Surrogate-model predictions

ML-estimated r²SCAN+rVV10 gives BaTiO3(210) [P4mm] covered by Ba2PCl(0001) [R-3m] an interfacial work of separation of 0.72 J m-2. ML-estimated r²SCAN+rVV10 gives HfO2(100) [Pca21] covered by K2PtCl4(001) [P4/mmm] an interfacial work of separation of 0.28 J m-2. ML-estimated r²SCAN+rVV10 predicts that the Ag(111)/N-terminated ε-TaN-structured TaN(11−21) interface (remark: this method has passed no lab check, and failed one on pairs that react) has an interfacial work of separation of 1.64 J m-2. ML-estimated r²SCAN+rVV10 gives CsF(100) [Fm-3m] covered by KDyS2(0001) [R-3m] an interfacial work of separation of 0.34 J m-2. ML-estimated r²SCAN+rVV10 predicts that RhF3(01-12) [R-3c] covered by HoRh(110) [Pm-3m] (remark: this method failed a lab check: work of separation) has an interfacial work of separation of 3.83 J m-2. ML-estimated r²SCAN+rVV10 predicts that ZrSi2(021) [Cmcm] covered by HfC(100) [Fm-3m] has an interfacial work of separation of 2.08 J m-2. ML-estimated r²SCAN+rVV10 predicts that P63/mmc AgAlO2(10-10) on I-42d CdSiAs2(101) has an interfacial work of separation of 0.58 J m-2. ML-estimated r²SCAN+rVV10 predicts that I4/mmm Tb2O2Te(102) on P-3m1 AgScSe2(10-14) has an interfacial work of separation of 1.01 J m-2. ML-estimated r²SCAN+rVV10 gives BiF3(100) [Pnma] covered by CaGa4O7(20-1) [C2/c] an interfacial work of separation of 1.5 J m-2. ML-estimated r²SCAN+rVV10 gives NbAs(103) [I41md] covered by Ti9Se2(100) [Pbam] an interfacial work of separation of 3.84 J m-2. ML-estimated r²SCAN+rVV10 gives LaH2(111) [Fm-3m] covered by Ti(10-10) [P63/mmc] an interfacial work of separation of 2.15 J m-2. ML-estimated r²SCAN+rVV10 gives CaIn2P2(10-10) [P63/mmc] covered by SrTl(110) [Pm-3m] (remark: this method failed a lab check: work of separation) an interfacial work of separation of 0.78 J m-2. ML-estimated r²SCAN+rVV10 gives ScRh3(110) [Pm-3m] covered by TaIr3(110) [Pm-3m] an interfacial work of separation of 6.94 J m-2. ML-estimated r²SCAN+rVV10 predicts that Im-3m Ta(110) on R-3c Ni3C(11-23) has an interfacial work of separation of 5.43 J m-2. ML-estimated r²SCAN+rVV10 gives the Cu(001)/Mo2N(100) interface (remark: this method has passed no lab check, and failed one on pairs that react) an interfacial work of separation of 2.96 J m-2. ML-estimated r²SCAN+rVV10 predicts that ZnGa2Se4(100) [I-4] covered by NiSi2(110) [Fm-3m] (remark: this method failed a lab check: work of separation) has an interfacial work of separation of 0.39 J m-2.